Rough figures, taken from calculations and perturbed at random

bixbyite In2O3, Ga interstitial with charge +3 by approximate r2SCAN => activation energy for migration (in all three dimensions) 0.79 eV
4H-SiC (space group P63mc), Al_Si-Be_Si complex by approximate HSE06 => position of the -1/-2 level above the VBM 1.02 eV
ZB InP, substitutional Cd on the In sublattice next to S substituting for P by approximate HSE06 => Fermi-level-dependent binding energy at the valence band's top 0.38 eV
LaAlO3 (space group R-3c), +1 state of Li interstitial, rhombohedral by approximate r2SCAN => long-range migration barrier (in all three dimensions) 1.08 eV
B4 ZnO, Mg on Zn's site next to N on O's site by approximate HSE06 (remark: the host may rearrange around Mg_Zn–N_O(+3)) => transition level above valence band (+3/0) 0.28 eV
polar orthorhombic HfO2, nearest-neighbour configuration of Al at a site normally held by Hf and Ta at a site normally held by Hf by approximate HSE06 => binding energy (positive if they attract) (Al_Hf(-1) + Ta_Hf(-1) → Al_Hf–Ta_Hf(-2)) -0.32 eV
diamond-cubic Ge, 1NN complex of In occupying one Ge site with a single F interstitial by approximate HSE06 => binding energy, neutral complex from neutral partners 1.62 eV
bixbyite Sc2O3, Al on Sc's site next to a vacancy of Sc by approximate HSE06 (remark: the host may rearrange around Al_Sc–v_Sc(+2); the host may rearrange around v_Sc(+2); a lower state of v_Sc(+2) may be missing) => energy lowering upon pairing, Al_Sc(0) + v_Sc(+2) → Al_Sc–v_Sc(+2) 0.49 eV
HfZrO4 (space group Pc), Al on Zr's site next to Si on Hf's site, an ordered alloy by approximate HSE06 (remark: some electrons of Al_Zr–Si_Hf(-2) may be the host's own; some electrons of Al_Zr–Si_Hf(-3) may be the host's own) => energy of the -2/-3 transition above the valence band top 5.43 eV
ZrO2 (space group P21/c), Fe_i in the +3 charge state, monoclinic, unpaired electrons: 3 by approximate r2SCAN (remark: If the spin changes on the way, to 5 unpaired electrons, the barrier in r2SCAN could be as low as 2.87 eV; If the spin changes on the way, to 5 unpaired electrons, the barrier in HSE06 could be as low as 2.59 eV) => diffusion barrier (along [1 0 1]) 3.28 eV
sinoite (Si2N2O), Al on the Si sublattice directly beside one Al atom in place of a host Si atom by approximate HSE06 => binding energy (positive if they attract) (Al_Si(0) + Al_Si(0) → Al_Si–Al_Si(0)) -0.18 eV
CaF2 (space group Fm-3m), Ni migration by the vacancy mechanism, fluorite-type, on Ca's site, paired with a vacancy of Ca, charge -2, unpaired electrons: 2 by approximate r2SCAN => migration barrier (in all three dimensions) 1.55 eV
TiO2 (space group I41/amd), vacancy-mediated La diffusion, anatase, on Ti's site, paired with a vacancy of Ti, charge -5 by approximate HSE06 => kinetic barrier to long-range diffusion (along [1 0 0]) 2.35 eV
zinc-blende ZnSe, H in interstitial configuration [-1] by approximate r2SCAN => migration enthalpy (in all three dimensions) 1.31 eV
beta-Si3N4 (space group P63/m), Hf on Si's site next to a vacancy of N by approximate HSE06 => ε(0/-1) above the valence band maximum 2.81 eV
ZnS, Si(i) in charge state +4, zinc-blende by approximate HSE06 (remark: In r2SCAN a form with the displaced host atom further from the guest, or the host further rearranged, lies up to 0.5 eV below the lowest compact form) => rate-limiting migration barrier (in all three dimensions) 1.97 eV
silicon, S on Si's site by approximate HSE06 => ε(+1/0) − E_V 0.55 eV
cubic diamond (C), complex of P substituting for C and Al on the C sublattice at nearest-neighbour separation by approximate HSE06 => thermodynamic +1/0 level above the valence band 0.77 eV
zinc-blende GaAs, nearest-neighbour pair of one As atom in place of a host Ga atom and one Mg atom in place of a host Ga atom by approximate HSE06 => ε(+1/0) measured down from the conduction band edge 0.19 eV
θ-Al2O3 (space group C2/m), nearest-neighbour configuration of a single Al vacancy and F at a site normally held by O by approximate HSE06 => E(-1/-2) − E_VBM 1.46 eV
2H-MoS2 (space group P63/mmc), nearest-neighbour configuration of a single C atom replacing S and the F_S substitutional defect by approximate HSE06 (remark: at or just beyond a band edge in HSE06) => transition level below conduction band (+1/0) 1.23 eV
hafnon, HfSiO4, La on Hf's site next to N on O's site by approximate HSE06 => charge-conserving binding energy for La_Hf(-1) + N_O(+1) → La_Hf–N_O(0) 0.58 eV
rhombohedral LiTaO3, La interstitial carrying total charge +3 by approximate HSE06 => kinetic barrier to long-range diffusion (within the (0 0 1) plane) 5.02 eV
hexagonal La2O3 (space group P-3m1), oxygen atom at an interstitial site beside hafnium on the lanthanum site by approximate HSE06 => transition level above valence band (+2/+1) 0.93 eV